Machine-learning estimates, not calculations

{"formula": "wurtzite AlN", "case": "nearest-neighbour configuration of the Sn_Al substitutional defect and H at an interstitial site", "xc": "estimated HSE06", "binding energy of the -2 complex [eV]": -0.09}
{"formula": "baddeleyite-type HfO2", "case": "complex of an In_Hf substitution and silicon replacing an oxygen atom", "xc": "surrogate HSE06", "complex binding energy for total charge -2 [eV]": 0.41}